Estimates for ideal, clean interfaces

Calculations on β-W(110) on a TmTl(110) substrate with ML-predicted r2SCAN+rVV10 yield a work per unit area to separate the interface into two free surfaces of 3.35 J/m².
With ML-predicted r2SCAN+rVV10, we obtain for Pd4Se(100) on a nickel monoboride (110) substrate a work per unit area to separate the interface into two free surfaces of 3.52 J/m².
With ML-predicted r2SCAN+rVV10, we obtain for molybdenum digermanide (100) on a hafnium dihydride (101) substrate a work per unit area to separate the interface into two free surfaces of 2.69 J/m².
Calculations on I41md NbP(001) on Pnma Ni2Si(100) with ML-predicted r2SCAN+rVV10 yield a work per unit area to separate the interface into two free surfaces of 4.33 J/m².
With ML-predicted r2SCAN+rVV10, we obtain for NbRu(111) on a magnesium selenide (100) substrate (remark: this method failed a lab check: work of separation) a work per unit area to separate the interface into two free surfaces of 1.9 J/m².
With ML-predicted r2SCAN+rVV10, we obtain for potassium chloride (100) on a sodium bromide (100) substrate a work per unit area to separate the interface into two free surfaces of 0.18 J/m².
Calculations on La(111) on La2SiO5(−101) (X1 oxyorthosilicate structure) with ML-predicted r2SCAN+rVV10 (remark: this method failed a lab check: a work of adhesion's change between two substrates) yield a reversible work per unit area to separate the interface into two free surfaces of 1.22 J/m².
Calculations on P63/mcm Ta5N6(0001) on Fm-3m Co2MnSi(111) with ML-predicted r2SCAN+rVV10 yield a work per unit area to separate the interface into two free surfaces of 3.11 J/m².
With ML-predicted r2SCAN+rVV10, we obtain for Hf3Te2(001) on a platinum(111) substrate a work per unit area to separate the interface into two free surfaces of 1.33 J/m².
Calculations on niobium gallium carbide (0001) on a copper gallium diselenide (101) substrate with ML-predicted r2SCAN+rVV10 (remark: this method failed a lab check: work of separation) yield a work per unit area to separate the interface into two free surfaces of 2.87 J/m².
Calculations on Pm-3m TiIr3(110) on P-3m1 MgBr2(0001) with ML-predicted r2SCAN+rVV10 (remark: this method failed a lab check: work of separation) yield a work per unit area to separate the interface into two free surfaces of 0.47 J/m².
Calculations on Pnma ZrPtGe(001) on I41md NbP(001) with ML-predicted r2SCAN+rVV10 yield a work per unit area to separate the interface into two free surfaces of 4.11 J/m².